YAg8Mn4(010) slab [Cm, no. 8] by ML-r2SCAN => work function φ 4.1 eV
LiHgPb2(100) slab [Cmmm, no. 65] by ML-RPBE => work function φ 3.7 eV